Estimated by a model fitted to DFT

crystal & symmetry & case & theory & remark & result \\
\hline
HfZrO4 & Pc & O on Zr's site next to S on O's site, an ordered alloy & surrogate HSE & shallow levels aren't counted & (-3/-4) thermodynamic transition level above the valence band edge 4.37 eV \\
hexagonal BN & - & pair made of a boron vacancy and fluorine replacing nitrogen & surrogate HSE & shallow levels aren't counted & (+1/0) thermodynamic transition level above the valence band edge 2.47 eV \\
monoclinic HfO₂ & P2₁/c & pair made of a hafnium vacancy and aluminum replacing hafnium & ML-HSE & shallow levels aren't counted & (-3/-5) thermodynamic transition level above the valence band edge 2.46 eV \\
tungstenite (WS₂) & P6₃/mmc & pair made of nitrogen replacing sulfur and arsenic replacing sulfur & ML-predicted HSE & - & E_bind (neutral defects, energy released on pairing) 0.43 eV \\
bixbyite In2O3 & Ia-3 & C on O's site next to interstitial Co & ML-predicted HSE & shallow levels aren't counted & (+5/+3) thermodynamic transition level above the valence band edge 1.56 eV \\
wurtzite GaN & P6₃mc & pair made of manganese replacing gallium and arsenic replacing gallium & ML-predicted HSE & shallow levels aren't counted & (+1/0) thermodynamic transition level above the valence band edge 2.92 eV \\
zinc-blende Si₀.₅Ge₀.₅ & - & pair made of palladium replacing silicon and lanthanum replacing silicon, atomically ordered alloy & surrogate HSE & shallow levels aren't counted & (0/-1) thermodynamic transition level above the valence band edge 0.51 eV \\
LaAlO3 & R-3c & Sn migration by the interstitial mechanism, rhombohedral, charge +2 & ML-predicted r²SCAN & - & migration barrier 1.41 eV \\
bixbyite Y₂O₃ & - & oxygen-vacancy-assisted migration of oxygen-site tellurium, +2 charge state & ML-predicted HSE & - & migration barrier 2.4 eV \\
monoclinic ZrO2 & P21/c & B on Zr's site next to Nb on Zr's site & ML-HSE & - & E_bind (B_Zr⁰ + Nb_Zr⁺¹ -> (B_Zr-Nb_Zr)⁺¹, energy released on pairing) 0.28 eV \\
hexagonal GeO₂ & - & pair made of a nitrogen interstitial defect and a carbon interstitial defect & ML-predicted HSE & shallow levels aren't counted & (+2/+1) thermodynamic transition level above the valence band edge 1.07 eV \\
α-Al₂O₃ & R-3c & pair made of a beryllium interstitial defect and iron replacing aluminum & estimated HSE & - & E_bind (Fe_Al⁻¹ + Beᵢ⁺¹ -> (Fe_Al-Beᵢ)⁰, energy released on pairing) 2.13 eV \\
sphalerite (ZnS) & - & pair made of yttrium replacing zinc and nitrogen replacing sulfur & surrogate HSE & - & E_bind (neutral defects, energy released on pairing) 3.96 eV \\
α-quartz SiO₂ & P3₂21 & pair made of germanium replacing silicon and barium replacing silicon & surrogate HSE & - & E_bind (Ba_Si⁻² + Ge_Si⁰ -> (Ba_Si-Ge_Si)⁻², energy released on pairing) 0.09 eV \\
beta-Ga₂O₃ & - & pair made of molybdenum replacing gallium and carbon replacing oxygen & ML-estimated HSE & - & E_bind (C_O⁺³ + Mo_Ga⁺¹ -> (C_O-Mo_Ga)⁺⁴, energy released on pairing) -0.59 eV \\
bromellite (BeO) & - & pair made of a beryllium vacancy and germanium replacing beryllium & ML-HSE & shallow levels aren't counted & (0/-2) thermodynamic transition level above the valence band edge 6.34 eV \\
zinc-blende ZnTe & - & pair made of silicon replacing tellurium and phosphorus replacing zinc & ML-estimated HSE & - & E_bind (P_Zn⁻¹ + Si_Te⁻² -> (P_Zn-Si_Te)⁻³, energy released on pairing) -0.35 eV \\
C & Fd-3m & Be on C's site next to interstitial Cu & ML-estimated HSE & - & E_bind (Be_C⁰ + Cuᵢ⁺¹ -> (Be_C-Cuᵢ)⁺¹, energy released on pairing) 2.66 eV \\
hafnon (HfSiO₄) & - & pair made of sulfur replacing oxygen and aluminum replacing hafnium & surrogate HSE & shallow levels aren't counted & (+3/+1) thermodynamic transition level above the valence band edge 1.48 eV \\
4H-SiC & - & pair made of a silicon vacancy and zinc replacing carbon & ML-estimated HSE & - & E_bind (p-type limit, EF = Ev, energy released on pairing) 4.15 eV \\
anatase TiO₂ & - & pair made of magnesium replacing titanium and indium replacing titanium & surrogate HSE & - & E_bind (In_Ti⁻¹ + Mg_Ti⁰ -> (In_Ti-Mg_Ti)⁻¹, energy released on pairing) 0.26 eV \\
zinc-blende GaAs & F-43m & pair made of scandium replacing gallium and sodium replacing gallium & ML-predicted HSE & - & E_bind (Na_Ga⁻¹ + Sc_Ga⁰ -> (Na_Ga-Sc_Ga)⁻¹, energy released on pairing) 0.05 eV \\
InGaZnO4 & P2/m & Na on In's site next to S on O's site, an ordered alloy & ML-predicted HSE & - & E_bind (Na_In⁰ + S_O⁺² -> (Na_In-S_O)⁺², energy released on pairing) 3.59 eV \\
diamond cubic Si & - & pair made of an iron interstitial defect and a substitutional phosphorus impurity & ML-HSE & - & E_bind (p-type limit, EF = Ev, energy released on pairing) -0.47 eV \\
sinoite (Si₂N₂O) & - & pair made of scandium replacing silicon and sodium replacing silicon & ML-HSE & shallow levels aren't counted & (0/-1) thermodynamic transition level above the valence band edge 1.55 eV \\
fluorite CaF₂ & - & pair made of a calcium vacancy and carbon replacing calcium & ML-estimated HSE & shallow levels aren't counted & (-2/-4) thermodynamic transition level above the valence band edge 7.47 eV \\
2H-WSe₂ & - & pair made of titanium replacing tungsten and niobium replacing tungsten & ML-estimated HSE & shallow levels aren't counted & (0/-1) thermodynamic transition level below the conduction band edge 1.32 eV \\
2H-MoS₂ & P6₃/mmc & pair made of silicon replacing molybdenum and oxygen replacing sulfur & surrogate HSE & - & E_bind (O_S⁰ + Si_Mo⁻¹ -> (O_S-Si_Mo)⁻¹, energy released on pairing) 0.24 eV \\
tetragonal SrTiO₃ & I4/mcm & pair made of antimony replacing strontium and carbon replacing strontium & ML-estimated HSE & shallow levels aren't counted & (+5/+3) thermodynamic transition level below the conduction band edge 1.65 eV \\
zinc-blende GaSb & - & gallium-vacancy-assisted migration of gallium-site calcium, -4 charge state & ML-estimated r²SCAN & - & migration barrier 2.14 eV \\
cubic Sc₂O₃ & Ia-3 & pair made of a lithium interstitial defect and zirconium replacing scandium & ML-HSE & - & E_bind (Zr_Sc⁻¹ + Liᵢ⁰ -> (Zr_Sc-Liᵢ)⁻¹, energy released on pairing) 0.47 eV \\
diamond-cubic Ge & Fd-3m & Ti on Ge's site next to interstitial F & surrogate HSE & shallow levels aren't counted & (+1/-1) thermodynamic transition level above the valence band edge 0.19 eV \\